R3̄m CuCrO₂ (11̄02)/Fm3̄m NaF (100) interface / ML-r2SCAN+rVV10 with HSE06 band edges / VBO (CuCrO₂ − NaF) 4.63 eV
(112) intermetallic NiPt₂Cu surface in P4/mmm, No. 123 / ML-RPBE / N adsorption energy (RPBE) 0.52 eV
Ti3Ru2Cu in P4/mmm / ML-DFT-r2SCAN / plasma frequency 3.66 eV
TaPt₃ contact on H-terminated diamond (100) / ML-r2SCAN with HSE06 band edges (remark: this method failed a lab check) / electron Schottky barrier 4.90 eV
intermetallic BaFe₄Sn₂ in P4̄2m, No. 111 / ML-DFT-r2SCAN / plasma frequency 2.77 eV
bismuth cerium sulfide Bi₅Ce₃S₈ in R3̄m, No. 166 / ML-r2SCAN+rVV10 / formation enthalpy -1.21 eV atom⁻¹
MgTiO₂F₂ in Pc, No. 7 / ML-DFT-r2SCAN / electron effective mass m* 5.0 m_0
MgTiO3 in P21/m, (10-1) surface, from the bulk band edges / ML-DFT-HSE06 / ionization potential 8.23 eV
Tl2Ag2UTe4 in C2/m, Ag vacancy, in the growth that favours it most / ML-r2SCAN+rVV10 with HSE06 band edges (remark: further charges may be stable) / formation energy with the Fermi level at midgap -0.01 eV
Hf₃Ge₂ contact on GaSb (100) / ML-DFT-r2SCAN / γ_int 0.71 J m⁻²
Zr-terminated ZrB₂ (0001)–Ir (001) interface / ML-r2SCAN+rVV10 (remark: this method failed a lab check) / ideal work of separation (W_sep) 6.38 J m⁻²
Ca4Al8Fe6IrRu in P-4m2 / ML-DFT-r2SCAN / estimated band-gap energy 0.00 eV
PtGe₂ contact on GaN (101̄0) / ML-r2SCAN with HSE06 band edges (remark: this method failed a lab check) / electron Schottky barrier 1.05 eV
Pnma SrRuO₃ (010) contact on Pmc2₁ ScAlN₂ (010) [wurtzite (10-10)] / ML-r2SCAN+rVV10 with HSE06 band edges (remark: this method failed a lab check) / electron Schottky barrier 2.90 eV
Ga(OH)F₂ in Pnma, No. 62 / ML-DD-RSH-CAM with spin-orbit coupling / estimated band-gap energy 9.50 eV
Pm3̄m SrMg (111) on top of Fd3̄m Si (100), fit 3 / ML-r2SCAN+rVV10 (remark: this method failed a lab check) / separation work 2.15 J m⁻²